# Machine-learning estimates for possibly hypothetical materials

formula & space group & theory & electron mass (in the ab plane) [m_e] \\
\hline
Y$_3$Mg$_2$TiS$_8$ (yttrium magnesium titanium sulfide) & No. 166 & ML-DFT (r2SCAN) & 1.23 \\
TeO$_3$ & No. 191 & ML-DFT (r2SCAN) & 0.36 \\